Machine-learning estimates, not calculations

Within estimated r²SCAN+rVV10, hexagonal BaAl2O4(0001) with a cubic ScAl3(111) overlayer (remark: this method failed a lab check: work of separation) is found to have a separation work of 1.61 J m⁻².

Within estimated r²SCAN+rVV10, P4/mmm NbRu(111) on Pmmn Cu3Sn(100) is found to have a separation work of 3.6 J m⁻².

Within estimated r²SCAN+rVV10, Pt3Sn(111) on V-ended SrVO3(001) (cubic perovskite structure) (remark: this method has passed no lab check, and failed one on pairs that react) is found to have an ideal work of separation (W_sep) of 1.2 J m⁻².

tetragonal Ta5Si3(110) with a hexagonal Nb5N6(10-12) overlayer was studied in estimated r²SCAN+rVV10, where its separation work equals 4.02 J m⁻².